Surrogate-model predictions

At the estimated HSE level, a complex of a sodium interstitial defect and a cobalt interstitial defect (Na_i–Co_i) in Si (remark: shallow levels aren't counted) shows a (2+/1+) defect level below the bottom of the conduction band of 0.43 eV.
At the ML-HSE level, a complex of a tellurium atom occupying an oxygen lattice site and a nickel atom occupying a hafnium lattice site (Te_O–Ni_Hf) in monoclinic HfO2 (space group P21/c) (remark: shallow levels aren't counted) shows a (4+/2+) defect level below the bottom of the conduction band of 4.38 eV.